Surrogate-model predictions

film of NbRu(101) (P4/mmm) on HfGe₂(001) (Cmcm) by surrogate r2SCAN+rVV10 => ideal work of separation 3.8 J m-2
Fd-3m MgIn2S4(100) on Pnma Ba3GeO(010) by surrogate r2SCAN+rVV10 => ideal work of separation 1.8 J m-2
film of PrHg(110) (Pm3̄m) on Co(0001) (P6₃/mmc) by surrogate r2SCAN+rVV10 => ideal work of separation 3 J m-2
Fm-3m TiN(100) on Pbcn Rh2S3(100) by surrogate r2SCAN+rVV10 (remark: this method failed a lab check: work of separation) => ideal work of separation 1.4 J m-2
film of BiFeO₃(112̄0) (R3c) on CuBSe₂(101) (I4̄2d) by surrogate r2SCAN+rVV10 => ideal work of separation 1.2 J m-2
Sr(111) on SrMoO4(112) (scheelite structure) by surrogate r2SCAN+rVV10 (remark: this method failed a lab check: a work of adhesion's change between two substrates) => ideal work of separation 0.9 J m-2
film of Ti(0001) (P6₃/mmc) on Ir₃Ge₇(110) (Im3̄m) by surrogate r2SCAN+rVV10 => ideal work of separation 4 J m-2
film of ZrNi₃(101̄0) (P6₃/mmc) on FePt(001) (P4/mmm) by surrogate r2SCAN+rVV10 => ideal work of separation 4.7 J m-2
film of TiW(110) (Fd3̄m) [bcc (110)] on LaRu₂(110) (Fd3̄m) by surrogate r2SCAN+rVV10 => ideal work of separation 4.5 J m-2
film of CoAl(110) (Pm3̄m) on YZn(110) (Pm3̄m) by surrogate r2SCAN+rVV10 => ideal work of separation 3.1 J m-2
film of CaSnF₆(011̄2) (R3̄) on Na₂HgO₂(001) (I4/mmm) by surrogate r2SCAN+rVV10 => ideal work of separation 0.3 J m-2
film of Ir₃Si(110) (I4/mcm) on ZrSi(001) (Cmcm) by surrogate r2SCAN+rVV10 => ideal work of separation 5.2 J m-2